crystal, symmetry, functional, incompressibility [GPa]
HfZrZnSb3, "P21, monoclinic", ML-r²SCAN+D4, 93
KEuI3, "R3m, rhombohedral", ML-r²SCAN+rVV10, 13